Machine-learning estimates for real and hypothetical materials

| Compound | Theory | Remark | Static k value |
|---|---|---|---|
| a-Ga–Ge–Se (38 at.% Ga, 28 at.% Ge and 34 at.% Se) | ML-r2SCAN | a learned potential made the glass | 17 |
| amorphous Mo61Nb30Ba9 oxide | ML-r2SCAN | a learned potential made the glass | 15 |
| a-In–Ge–As–Se (10 at.% In, 30 at.% Ge, 39 at.% As and 21 at.% Se) | ML-r2SCAN | a learned potential made the glass | 21 |
| amorphous Hf69Fe21Y10 oxynitride with 22% N | ML-r2SCAN | a learned potential made the glass | 21 |
| amorphous Ti42Hf40Al18 oxide | ML-r2SCAN | a learned potential made the glass | 20 |
| a-Ga–Ge–Te–S (24 at.% Ga, 44 at.% Ge, 8 at.% Te and 24 at.% S) | ML-r2SCAN | a learned potential made the glass | 19 |
| amorphous Si93Hf7 oxide | ML-r2SCAN | a learned potential made the glass | 4.2 |
| amorphous Sb78Ga22 oxide | ML-r2SCAN | a learned potential made the glass | 14 |
| amorphous aluminum strontium oxide (Sr/(Al+Sr) = 0.11) | ML-r2SCAN | a learned potential made the glass | 9 |
| amorphous zinc phosphorus oxide (P/(Zn+P) = 0.22) | ML-r2SCAN | a learned potential made the glass | 10 |
| a-HfZrAlOx (Hf:Zr:Al = 59:30:11) | ML-r2SCAN | a learned potential made the glass | 20 |
| amorphous Sn23Ge23Se54 | ML-r2SCAN | a learned potential made the glass | 25 |
| amorphous Si48Co39Ti13 oxide | ML-r2SCAN | a learned potential made the glass | 8 |
| a-TaZrTiNbOx (Ta:Zr:Ti:Nb = 47:40:9:4) | ML-r2SCAN | a learned potential made the glass | 21 |
| a-TaHfBSiOx (Ta:Hf:B:Si = 32:30:20:18) | ML-r2SCAN | a learned potential made the glass | 11 |
| amorphous Hf72Co16Mg12 oxide | ML-r2SCAN | a learned potential made the glass | 18 |
| a-Ga–Si–Se (11 at.% Ga, 22 at.% Si and 67 at.% Se) | ML-r2SCAN | a learned potential made the glass | 7.2 |
| a-ZnPbTaOx (Zn:Pb:Ta = 52:27:21) | ML-r2SCAN | a learned potential made the glass | 19 |
| a-Si0.582C0.099N0.319:H (9 at.% H, density 2.765 g/cm³) | ML-r2SCAN | a learned potential made the glass | 12 |
| a-Y-Si-Al-B-O-N (cation ratio Y:Si:Al:B = 36:29:29:6, N/(N+O) = 0.13) | ML-r2SCAN | a learned potential made the glass | 11 |
| amorphous Sn67In27W6 oxide | ML-r2SCAN | a learned potential made the glass | 15 |
| a-AlHfTiOx (Al:Hf:Ti = 59:29:12) | ML-r2SCAN | a learned potential made the glass | 14 |
| a-HfTaBaAlOx (Hf:Ta:Ba:Al = 38:29:27:6) | ML-r2SCAN | a learned potential made the glass | 16 |
| a-TaAlYOx (Ta:Al:Y = 68:22:10) | ML-r2SCAN | a learned potential made the glass | 16 |
| amorphous Zr83Al10Si7 oxide | ML-r2SCAN | a learned potential made the glass | 21 |
| amorphous As33Si8Ge6Se53 | ML-r2SCAN | a learned potential made the glass | 9 |
| a-Si0.485N0.515:H (32 at.% H, density 2.331 g/cm³) | ML-r2SCAN | a learned potential made the glass | 6.4 |
| a-HfYOx (Hf:Y = 53:47) | ML-r2SCAN | a learned potential made the glass | 19 |
| amorphous Sn74Ga16In10 oxide | ML-r2SCAN | a learned potential made the glass | 14 |
| amorphous Co36Ta33Si31 oxide | ML-r2SCAN | a learned potential made the glass | 10 |
| a-LaGeNbOx (La:Ge:Nb = 39:31:30) | ML-r2SCAN | a learned potential made the glass | 18 |
| amorphous Si87Lu13 oxide | ML-r2SCAN | a learned potential made the glass | 4.9 |